| compound | symmetry | case | theory | ionization energy [eV] |
|---|---|---|---|---|
| MgO (magnesia) | Pmmn, orthorhombic | (001) surface, from the bulk band edges | ML-r2SCAN+U | 5.75 |
| Ca<sub>6</sub>Bi<sub>2</sub>S<sub>9</sub> | C2/c, monoclinic | (100) surface, from the bulk band edges | ML-r2SCAN+rVV10 | 4.83 |
| YZr<sub>2</sub>Co<sub>3</sub>Sb<sub>2</sub>Te | P3m1, trigonal | (11-20) surface, from the bulk band edges | ML-HSE06 hybrid DFT | 4.18 |
| Ga<sub>4</sub>MoWO<sub>12</sub> | P2<sub>1</sub>, monoclinic | (102) surface, from the bulk band edges | ML-HSE06 hybrid DFT | 9.15 |
| Sr2Zn2As3 | C2/m | (111) surface, from the bulk band edges | ML-HSE06 hybrid DFT | 3.11 |
| CsMgTaO<sub>4</sub>·F<sub>2</sub>O | Pmn2<sub>1</sub>, orthorhombic | (010) surface, from the bulk band edges | ML-r2SCAN meta-GGA | 4.17 |
| BeGe<sub>2</sub>P<sub>2</sub> | P222, orthorhombic | (100) surface, from the bulk band edges | ML-r2SCAN meta-GGA | 5.10 |
| Ba6PtOs2O12Cl2 | P-3m1 | (10-10) surface, from the bulk band edges | ML-HSE06 hybrid DFT | 3.90 |